# Neural-network predictions for known or invented materials

With ML-r2SCAN meta-GGA, we obtain for NiNb₅Te₈ in No. 176 a bulk resistivity at room temperature of 257 micro-ohm cm.
Calculations on Al0.1875Ga0.8125As/GaAs on ZnSe(001) with ML-HSE06 + SOC (remark: this method failed a lab check) yield a VBO (Al₀.₁₈₇₅Ga₀.₈₁₂₅As relative to GaAs) of -0.12 eV.
Calculations on Si on Al's site in BaAl2Si2O8 in P4/nmm (in the growth that favours it most) with ML-r2SCAN with HSE06 band edges (remark: further charges may be stable) yield a defect formation energy with EF halfway between the VBM and CBM of -0.74 eV.
With ML-HSE06 + SOC, we obtain for the indium arsenide/In₀.₆₂₅Al₀.₃₇₅As₀.₈₁₂₅Sb₀.₁₈₇₅ interface on InP(001) (remark: this method failed a lab check) a CBO (In₀.₆₂₅Al₀.₃₇₅As₀.₈₁₂₅Sb₀.₁₈₇₅ relative to InAs) of 0.55 eV.